Surrogate-model predictions

When Sr on Ce's site next to interstitial Mn in ceria (CeO2) (Fm-3m) is calculated with ML-predicted HSE (remark: shallow levels aren't counted), the transition level above valence band (+3/+2) is 0.95 eV.
We ran ML-estimated HSE on a P–H defect pair (P(B)–Hᵢ) in c-BAs (remark: shallow levels aren't counted) and found that its transition level above valence band (0/-1) is 1.75 eV.
When S on C's site next to S on Si's site in 4H-SiC (P63mc) is calculated with surrogate HSE (remark: shallow levels aren't counted), the transition level above valence band (+4/+2) is 0.35 eV.
When a Te–Co defect pair (Te(O)–Coᵢ) in β-Ga₂O₃ is calculated with ML-estimated HSE (remark: shallow levels aren't counted), the transition level above valence band (+4/+2) is 1.06 eV.